Task: estimate the ML model of a dielectric-dependent hybrid with spin–orbit coupling result for the SrZrO3/CaZr0.5Ti0.5O3 interface (substrate: LaScO3(001)) (remark: this method failed a lab check).
Answer: conduction band offset of CaZr0.5Ti0.5O3 with respect to SrZrO3 -0.99 eV

Task: estimate the ML model of a dielectric-dependent hybrid with spin–orbit coupling result for the KTa0.5Nb0.5O3/PbZrO3 interface (substrate: SrHf0.5Ti0.5O3(001)) (remark: this method failed a lab check).
Answer: conduction band offset of PbZrO3 with respect to KTa0.5Nb0.5O3 0.91 eV

Task: estimate the ML model of a dielectric-dependent hybrid with spin–orbit coupling result for the SrZr0.75Hf0.25O3/KNbO3 interface (substrate: BiScO3(001)) (remark: this method failed a lab check).
Answer: conduction band offset of KNbO3 with respect to SrZr0.75Hf0.25O3 -2.60 eV

Task: estimate the ML model of a dielectric-dependent hybrid with spin–orbit coupling result for the NaTaO3/YGaO3 interface (substrate: Ba0.5Sr0.5TiO3(001)) (remark: this method failed a lab check).
Answer: conduction band offset of YGaO3 with respect to NaTaO3 1.61 eV

Q: What does an ML model of a dielectric-dependent hybrid with spin–orbit coupling give for the SrHfO3/KTaO3 interface (substrate: Sr0.5Pb0.5SnO3(001)) (remark: this method failed a lab check)?
A: The conduction band offset of KTaO3 with respect to SrHfO3 is -2.35 eV.

Q: What does an ML model of a dielectric-dependent hybrid with spin–orbit coupling give for the K0.5Na0.5NbO3/KTa0.25Nb0.75O3 interface (substrate: Sr0.5Pb0.5SnO3(001)) (remark: this method failed a lab check)?
A: The conduction band offset of KTa0.25Nb0.75O3 with respect to K0.5Na0.5NbO3 is 0.00 eV.

Q: What does an ML model of a dielectric-dependent hybrid with spin–orbit coupling give for the KNbO3/LaIn0.5Lu0.5O3 interface (substrate: BaHf0.25Ti0.75O3(001)) (remark: this method failed a lab check)?
A: The conduction band offset of LaIn0.5Lu0.5O3 with respect to KNbO3 is 3.38 eV.

Task: estimate the ML model of a dielectric-dependent hybrid with spin–orbit coupling result for the BaTiO3/LaScO3 interface (substrate: PrScO3(001)) (remark: this method failed a lab check).
Answer: conduction band offset of LaScO3 with respect to BaTiO3 2.74 eV

Q: What does an ML model of a dielectric-dependent hybrid with spin–orbit coupling give for the KTa0.25Sb0.75O3/KTaO3 interface (substrate: SrTiO3(001)) (remark: this method failed a lab check)?
A: The conduction band offset of KTaO3 with respect to KTa0.25Sb0.75O3 is 0.65 eV.

Task: estimate the ML model of a dielectric-dependent hybrid with spin–orbit coupling result for the Ba0.5Pb0.5Zr0.5Hf0.5O3/Ba0.5Ca0.5HfO3 interface (substrate: SrSnO3(001)) (remark: this method failed a lab check).
Answer: conduction band offset of Ba0.5Ca0.5HfO3 with respect to Ba0.5Pb0.5Zr0.5Hf0.5O3 0.99 eV

Task: estimate the ML model of a dielectric-dependent hybrid with spin–orbit coupling result for the K0.5Ag0.5Nb0.75Sb0.25O3/BaSnO3 interface (substrate: KNbO3(001)) (remark: this method failed a lab check).
Answer: conduction band offset of BaSnO3 with respect to K0.5Ag0.5Nb0.75Sb0.25O3 0.11 eV

Task: estimate the ML model of a dielectric-dependent hybrid with spin–orbit coupling result for the LaScO3/PbZrO3 interface (substrate: KTaO3(001)) (remark: this method failed a lab check).
Answer: conduction band offset of PbZrO3 with respect to LaScO3 -2.33 eV

Task: estimate the ML model of a dielectric-dependent hybrid with spin–orbit coupling result for β-Al1.25In0.5Ga0.25O3/β-AlIn0.25Ga0.75O3 on β-Al0.75Ga1.25O3(−201) (remark: this method failed a lab check).
Answer: conduction band offset of β-AlIn0.25Ga0.75O3 with respect to β-Al1.25In0.5Ga0.25O3 0.05 eV

Task: estimate the ML model of a dielectric-dependent hybrid with spin–orbit coupling result for the K0.5Ag0.5SbO3/KTaO3 interface (substrate: SrHf0.25Ti0.75O3(001)) (remark: this method failed a lab check).
Answer: conduction band offset of KTaO3 with respect to K0.5Ag0.5SbO3 2.10 eV

Task: estimate the ML model of a dielectric-dependent hybrid with spin–orbit coupling result for the SrHf0.5Ti0.5O3/KNbO3 interface (substrate: CaHfO3(001)) (remark: this method failed a lab check).
Answer: conduction band offset of KNbO3 with respect to SrHf0.5Ti0.5O3 -1.56 eV

Task: estimate the ML model of a dielectric-dependent hybrid with spin–orbit coupling result for β-Al0.5In0.25Ga1.25O3/β-Al1.25Ga0.75O3 on β-Al0.25Ga1.75O3(010) (remark: this method failed a lab check).
Answer: conduction band offset of β-Al1.25Ga0.75O3 with respect to β-Al0.5In0.25Ga1.25O3 1.10 eV